{"compound": "ScInN2", "space_group": "I41/amd", "system": "neutral N vacancy defect, N-rich regime", "method": "ML-DFT-r2SCAN", "E_f [eV]": 2.05}
{"compound": "Ag2ZnSiSe4", "space_group": "Cmc21", "system": "neutral Se vacancy defect, Se-rich regime", "method": "ML-r2SCAN+rVV10", "E_f [eV]": 2.07}